Predictions of a model fitted to DFT for known or invented materials (not calculations)

Calculations on Bi(0001) deposited on Sr-terminated orthorhombic perovskite-type SrZrO3(101) with ML-r2SCAN+rVV10 (remark: this method failed a lab check) yield an adhesion energy Wad (capped at twice the metal's surface energy) of 0.388 J/m^2.
Calculations on BaV2Cu3TeO11 (space group P-4m2) with ML-r²SCAN yield a molecular-field ordering temperature of 111 K.